# Neural-network predictions for known or invented materials (not first-principles results)

ML-r2SCAN+rVV10 predicts that MgHPO3·6H2O in R3, No. 146 has a K0 of 29.8 GPa.
ML-DFT-r2SCAN gives the Sr2As2O7(10-1) surface in C2/m, No. 12 a valence band maximum below the vacuum level of 6.57 eV.
ML-DFT-r2SCAN gives amorphous indium tin magnesium zinc oxide (In0.51Sn0.26Mg0.16Zn0.07O1.515) (remark: a learned potential made the glass) a dielectric constant κ (static) of 15.0.
ML-DFT-r2SCAN gives Ti6As (titanium arsenide) in P-31c, No. 163 a G-modulus of 53 GPa.
ML-DFT-HSE06 predicts that Li3MoO5 (lithium molybdenum oxide) in R-3m, No. 166 has an estimated VBM–CBM gap of 3.65 eV.
an ML model of the study of adsorption in HSE06+D4 (starting from r2SCAN+rVV10's structures) gives the (013) surface plane of CrAmS3 (chromium americium sulfide) in Pnma, No. 62 a hydrogen adsorption energy E_ads at the HSE06-D4 level of -0.49 eV.
ML-r2SCAN+rVV10 predicts that a Cd(0001)/HfO2(100) (polar orthorhombic hafnia structure) stack (remark: this method failed a lab check) has an ideal work of separation (W_sep) of 0.49 J m⁻².
ML-r2SCAN+rVV10 with HSE06 band edges gives rhombohedral AgScO2(11-20) on a trigonal SiO2(01-11) substrate a band offset VBM(film) − VBM(substrate) of 2.35 eV.
ML-r2SCAN+rVV10 gives bilayer MgTl2Se4 (remark: this method failed a lab check) an interfacial work of separation of 0.275 J m⁻².
ML-HSE06 + spin-orbit coupling predicts that the Al0.125Ga0.875P/AlAs0.75P0.25 heterojunction on InP(001) (remark: this method failed a lab check) has a band offset VBM(first layer) − VBM(second layer) of 0.33 eV.
ML-r2SCAN with HSE06 band edges predicts that substitutional Al on the Ti site (Al_Ti) in Ba4Ti3O10 (barium titanium oxide) in Fmm2, No. 42 (remark: further charges may be stable) has a transition level ε(0/-1) measured from the VBM of 0.85 eV.
ML-DFT-r2SCAN predicts that Re solute in Al at 500 K has a free energy of solute segregation to grain boundaries of -0.30 eV.
ML-DFT-r2SCAN predicts that La(OH)3 in P63/m, No. 176 (remark: without LO-TO splitting) has a highest optical phonon frequency at Γ of 3775 1/cm.
an ML model of a dielectric-dependent hybrid + spin-orbit coupling gives the β-Al1.5Ga0.5O3/β-AlGaO3 heterojunction on β-Ga2O3(−201) (remark: this method failed a lab check) a band offset VBM(first layer) − VBM(second layer) of -0.18 eV.
ML-DFT-r2SCAN predicts that La3C2Ga in Cmmm, No. 65 has an estimated VBM–CBM gap of 0.00 eV.
ML-DFT-r2SCAN predicts that the (100) surface plane of Ca4Mn3RuSi4 (calcium manganese ruthenium silicide) in P-4m2, No. 115 has an electron work function of 3.31 eV.
ML-DFT-r2SCAN predicts that the (100) surface plane of Ba4Nb6O19 (barium niobium oxide) in I23, No. 197 has a surface energy σ of 0.86 J m⁻².
ML-DFT-r2SCAN predicts that Ba2SrCa6Si5 in C2221 has a G-modulus of 24.3 GPa.
ML-DFT-r2SCAN predicts that a-SiO2/a-HfO2 (oxide layer: 75% Ho + 25% Ce) (remark: a learned potential made the glass; this method failed a lab check; the HfO2 is largely crystalline) has a ΔVT of -0.411 V.
ML-r2SCAN+rVV10 predicts that Ba2PtP3 (barium platinum phosphide) in P21/c, No. 14 has an estimated VBM–CBM gap of 0.00 eV.
ML-r2SCAN+rVV10 with HSE06 band edges gives substitutional P on the Si site (P_Si) in SiSe2 in Ibam, No. 72 (remark: further charges may be stable) a transition level ε(0/-1) measured from the VBM of 1.67 eV.
ML-DFT-PBEsol gives Mn4Ag3 in Immm an electrical resistivity at 300 K of 20.0 μΩ-cm.
ML-r2SCAN+rVV10 predicts that a Pt(111)/MgCO3(10−14) (calcite type) stack (remark: this method failed a lab check) has an ideal work of separation (W_sep) of 0.57 J m⁻².
ML-r2SCAN with HSE06 band edges predicts that Ga2AsSb(110) with a Pd3B overlayer (remark: this method failed a lab check) has an n-type Schottky barrier height of 0.19 eV.